Estimates for ideal, clean interfaces

With ML-r2SCAN+rVV10, we obtain for a film of hexagonal VP (10-10) on CsCl-type TbZn (100) a work of separation per unit area of 2.95 J/m².
Calculations on a film of cubic Sc3InN (110) on trigonal Si3N4 (10-10) with ML-r2SCAN+rVV10 (remark: this method failed a lab check: work of separation) yield a work of separation per unit area of 2.95 J/m².
Calculations on a film of ZrSi2-type HfGe2 (010) on orthorhombic Sr2Sn (001) with ML-r2SCAN+rVV10 (remark: this method failed a lab check: work of separation) yield a work of separation per unit area of 1.5 J/m².
With ML-r2SCAN+rVV10, we obtain for a film of cubic Mo3Ga (111) on rhombohedral NaYS2 (0001) (remark: this method failed a lab check: work of separation) a work of separation per unit area of 1.21 J/m².
Calculations on P63/mmc Be(0001) on P-31m Ta2N(11-2-1) with ML-r2SCAN+rVV10 yield a work of separation per unit area of 3.79 J/m².
With ML-r2SCAN+rVV10, we obtain for a film of cubic VN (100) on tetragonal WB (001) a work of separation per unit area of 2.65 J/m².
Calculations on a film of orthorhombic Ir2Si (010) on AlB2-type YSi2 (10-10) with ML-r2SCAN+rVV10 yield a work of separation per unit area of 4.32 J/m².
Calculations on a film of pyrite-type PdAs2 (100) on cubic GaSb (110) with ML-r2SCAN+rVV10 (remark: this method failed a lab check: work of separation) yield a work of separation per unit area of 0.99 J/m².
Calculations on a film of pyrite-type CuS2 (110) on cubic MgAl2O4 (110) with ML-r2SCAN+rVV10 (remark: this method failed a lab check: work of separation) yield a work of separation per unit area of 1.07 J/m².
With ML-r2SCAN+rVV10, we obtain for a film of hexagonal CuS (0001) on hexagonal MoN (11-20) a work of separation per unit area of 2.4 J/m².
With ML-r2SCAN+rVV10, we obtain for I4/mmm ZrH2(101) on P-3m1 SrMg2Bi2(10-11) (remark: this method failed a lab check: work of separation) a work of separation per unit area of 0.88 J/m².
With ML-r2SCAN+rVV10, we obtain for I4/mmm In(101) on R-3c Zr3O(0001) a work of separation per unit area of 2.93 J/m².
With ML-r2SCAN+rVV10, we obtain for a film of TiSi2 (010) [Cmcm] on tetragonal BaTe2 (112) (remark: this method failed a lab check: work of separation) a work of separation per unit area of 1.54 J/m².
With ML-r2SCAN+rVV10, we obtain for Fd-3m Si(100) on Fm-3m Na2S(110) a work of separation per unit area of 0.87 J/m².
Calculations on a film of hexagonal Ti2InN (0001) on orthorhombic Pd3B (001) with ML-r2SCAN+rVV10 yield a work of separation per unit area of 4.42 J/m².
With ML-r2SCAN+rVV10, we obtain for a film of tetragonal BaNb4O6 (001) on hexagonal BN (0001) (remark: this method failed a lab check: work of separation) a work of separation per unit area of 0.57 J/m².